At the ML-DFT (r2SCAN) level, amorphous Ge64Sc27Y9 oxynitride with 26% N (remark: a learned potential made the glass) shows a formation energy per atom of -2.16 eV/atom. According to ML-r2SCAN+D3, a-Se-Sb-Ge-As (12 at.% Sb, 10 at.% Ge and 5 at.% As, balance Se) (remark: a learned potential made the glass) has a formation energy per atom of -0.09 eV/atom. According to ML-DFT (r2SCAN), a-Si31.9Sc5.2O45.3N17.6 (remark: a learned potential made the glass) has a formation energy per atom of -2.40 eV/atom. According to ML-DFT (r2SCAN), amorphous magnesium silicon scandium oxide (Mg0.55Si0.28Sc0.17O1.365) (remark: a learned potential made the glass) has a formation energy per atom of -3.06 eV/atom. At the ML-DFT (r2SCAN) level, amorphous magnesium tantalum titanium oxide (Mg0.56Ta0.37Ti0.07O1.625) (remark: a learned potential made the glass) shows a formation energy per atom of -2.93 eV/atom. At the ML-r2SCAN+D3 level, a-S-Si-Ge (27 at.% Si and 14 at.% Ge, balance S) (remark: a learned potential made the glass) shows a formation energy per atom of -0.46 eV/atom. According to ML-r2SCAN+D3, amorphous Ga17S83 (remark: a learned potential made the glass) has a formation energy per atom of -0.17 eV/atom. At the ML-r2SCAN+D3 level, amorphous Ga20Ge9Se71 (remark: a learned potential made the glass) shows a formation energy per atom of -0.30 eV/atom. At the ML-DFT (r2SCAN) level, amorphous silicon tantalum yttrium oxide (Si0.62Ta0.29Y0.09O2.1) (remark: a learned potential made the glass) shows a formation energy per atom of -2.99 eV/atom. According to ML-r2SCAN+D3, a-S-Ga-Ge (11 at.% Ga and 7 at.% Ge, balance S) (remark: a learned potential made the glass) has a formation energy per atom of -0.16 eV/atom. At the ML-DFT (r2SCAN) level, amorphous Al63Y20Ti9Si8 oxide (remark: a learned potential made the glass) shows a formation energy per atom of -3.26 eV/atom. According to ML-DFT (r2SCAN), amorphous Sb95Sr5 oxide (remark: a learned potential made the glass) has a formation energy per atom of -1.82 eV/atom. At the ML-r2SCAN+D3 level, amorphous As43Ge16Se23S18 (remark: a learned potential made the glass) shows a formation energy per atom of -0.05 eV/atom. At the ML-r2SCAN+D3 level, a-Se-Ge-Si-S (34 at.% Ge, 10 at.% Si and 3 at.% S, balance Se) (remark: a learned potential made the glass) shows a formation energy per atom of -0.23 eV/atom. According to ML-DFT (r2SCAN), a-Si0.67Al0.3Ta0.03O1.266N0.4 (remark: a learned potential made the glass) has a formation energy per atom of -2.44 eV/atom. According to ML-DFT (r2SCAN), a-Si-Sc-O (cation ratio Si:Sc = 88:12) (remark: a learned potential made the glass) has a formation energy per atom of -2.99 eV/atom. At the ML-DFT (r2SCAN) level, amorphous Sb63Ta21Ti8Sc8 oxide (remark: a learned potential made the glass) shows a formation energy per atom of -2.19 eV/atom. At the ML-r2SCAN+D3 level, amorphous As31Ge18Si15Te28Se8 (remark: a learned potential made the glass) shows a formation energy per atom of 0.04 eV/atom. At the ML-DFT (r2SCAN) level, a-Si24.1Al10.9Y3.9O42.8N18.3 (remark: a learned potential made the glass) shows a formation energy per atom of -2.42 eV/atom. At the ML-DFT (r2SCAN) level, a-Ge-Sr-O (cation ratio Ge:Sr = 82:18) (remark: a learned potential made the glass) shows a formation energy per atom of -2.27 eV/atom. According to ML-DFT (r2SCAN), amorphous As60Ti29Al11 oxynitride with 17% N (remark: a learned potential made the glass) has a formation energy per atom of -2.05 eV/atom. According to ML-DFT (r2SCAN), amorphous aluminum yttrium silicon oxide (Al0.74Y0.18Si0.08O1.54) (remark: a learned potential made the glass) has a formation energy per atom of -3.24 eV/atom. According to ML-DFT (r2SCAN), amorphous silicon aluminum magnesium oxide (Si0.43Al0.36Mg0.21O1.61) (remark: a learned potential made the glass) has a formation energy per atom of -2.99 eV/atom. According to ML-DFT (r2SCAN), a-Si20.8Ti9.9La4.6O57.6N7.1 (remark: a learned potential made the glass) has a formation energy per atom of -2.85 eV/atom.